Neural-network predictions for possibly hypothetical materials:

| Compound | Space group | Case | Theory | Remark | Result |
|---|---|---|---|---|---|
| Al<sub>3</sub>AsS<sub>3</sub> | No. 8 | - | ML-r2SCAN and r2SCAN+rVV10 | - | static dielectric constant 8.1 |
| CaPb<sub>4</sub>Se<sub>5</sub> | No. 71 | - | ML-r2SCAN+rVV10 | - | CBM effective mass 0.213 mₑ |
| a-Si<sub>18.3</sub>Al<sub>16.6</sub>Ca<sub>5.7</sub>O<sub>44</sub>N<sub>15.5</sub> | - | - | ML-r2SCAN with HSE06's shift | a learned potential made the glass; this method failed a lab check | predicted Tauc gap 5.40 eV |
| Ru<sub>12</sub>Au<sub>5</sub> | No. 155 | - | ML-r2SCAN meta-GGA | - | G-modulus 87 GPa |
| Ca<sub>6</sub>Cu<sub>6</sub>BiP<sub>5</sub>(21-31) surface | No. 189 | from the bulk band edges | ML-HSE06 hybrid DFT | - | ionisation energy 3.46 eV |
| Cs4ZnAs2 | R-3m | - | ML-QSGW | - | predicted energy gap 2.37 eV |
| amorphous Hf48Ba23Al20K9 oxide | - | - | ML-r2SCAN+rVV10 | a learned potential made the glass | E<sub>form</sub> -3.46 eV per atom |
| Ba2CaIrO6 | C2/m | Ba and Ca on each other's sites, charge: 0 | ML-r2SCAN meta-GGA | - | swap energy ΔE<sub>swap</sub> for two nearby atoms 2.75 eV |
| Pd in Mo at 750 K | - | - | ML-r2SCAN meta-GGA | - | intergranular segregation free energy -1.14 eV |
| Ti14Ga3Ge3Pd2C7 | Cmc21 | neutral C vacancy, C-rich | ML-r2SCAN meta-GGA | - | formation energy 2.26 eV |
| CeHf<sub>2</sub>Mg<sub>3</sub>O<sub>9</sub> | No. 156 | - | ML-PBE0 | - | static dielectric constant 18.7 |
| ZnSnF<sub>6</sub>(01-12) surface | No. 148 | - | ML-r2SCAN+rVV10 | - | ionisation energy 10.25 eV |
| Ag<sub>0.5</sub>K<sub>0.5</sub>TaO<sub>3</sub>/CaGe<sub>0.25</sub>Sn<sub>0.75</sub>O<sub>3</sub> heterostructure, (001) orientation, at the in-plane lattice constant of SrZr<sub>0.5</sub>Ti<sub>0.5</sub>O<sub>3</sub> | - | - | an ML model of a dielectric-dependent hybrid + spin-orbit coupling | this method failed a lab check | valence band offset E<sub>v</sub>(K<sub>0.5</sub>Ag<sub>0.5</sub>TaO<sub>3</sub>) − E<sub>v</sub>(CaSn<sub>0.75</sub>Ge<sub>0.25</sub>O<sub>3</sub>) 0.72 eV |
| a-HfO<sub>2</sub> with a crystalline Ta<sub>3</sub>Zr metal gate | - | - | ML-r2SCAN meta-GGA | a learned potential made the glass; this method failed a lab check | effective work function of the metal on the dielectric 3.68 eV |
| Am<sub>2</sub>Te<sub>4</sub>O<sub>11</sub>(21-1) surface | No. 1 | from the bulk band edges | ML-HSE06 hybrid DFT | - | ionisation energy 6.10 eV |
| TaCoAl<sub>2</sub>(001) surface | No. 123 | - | an ML model of the study of adsorption in HSE06 (starting from r2SCAN's structures) | - | fluorine adsorption energy calculated with the HSE06 hybrid functional -1.91 eV |
| a-Si<sub>32.6</sub>P<sub>2.1</sub>O<sub>54.8</sub>N<sub>10.4</sub> | - | - | ML-r2SCAN meta-GGA | a learned potential made the glass | ε(0) 4.45 |
| a-Al<sub>27.6</sub>Ta<sub>7</sub>Si<sub>2.2</sub>O<sub>63.2</sub> | - | - | ML-r2SCAN meta-GGA | a learned potential made the glass | predicted band gap (tail states included) 3.95 eV |
| Sn<sub>6</sub>TeSe<sub>5</sub> | No. 191 | - | ML-r2SCAN+D4 | - | formation energy from the elements -0.38 eV per atom |
| monoclinic Cu<sub>2</sub>SiSe<sub>3</sub> (010)/rhombohedral CuGaO<sub>2</sub> (11-20) interface | - | - | ML-r2SCAN+rVV10 with HSE06 band edges | - | valence band offset E<sub>v</sub>(Cu<sub>2</sub>SiSe<sub>3</sub>) − E<sub>v</sub>(CuGaO<sub>2</sub>) 0.97 eV |
| LaPO<sub>4</sub> (010) with a NiAl (110) overlayer | - | - | ML-r2SCAN+rVV10 | this method failed a lab check | W<sub>sep</sub> 0.58 J/m^2 |
| CaPb(BO<sub>3</sub>)<sub>2</sub> | No. 148 | - | ML-r2SCANh | - | static dielectric constant 10.1 |
| EuCuAsF | No. 129 | - | ML-r2SCAN meta-GGA | without LO-TO splitting | ω<sub>max</sub>(Γ) 281 cm-1 |
| Ag<sub>2</sub>MgSnS<sub>4</sub> | No. 7 | Va<sub>Ag</sub> | ML-HSE06 hybrid DFT | further charges may be stable | (0/-) defect level above the top of the valence band 0.22 eV |